{"compound": "La5YO8(NO3)2", "space_group": "P-1", "method": "ML-r2SCAN", "valence-band hole effective mass [m_0]": 5.3}
{"compound": "Pm-3m TiIr3(110) on Pbcn AlTaO4(010)", "method": "ML-r2SCAN+rVV10 with HSE06 band edges", "remark": "this method failed a lab check", "φBn [eV]": 1.12}
{"compound": "Y4Zn3O9", "space_group": "Pnma", "method": "ML-r2SCAN", "valence-band hole effective mass [m_0]": 1.74}
{"compound": "Pd6SnAs", "space_group": "P4/mmm", "method": "ML-r2SCAN", "predicted band gap [eV]": 0.00}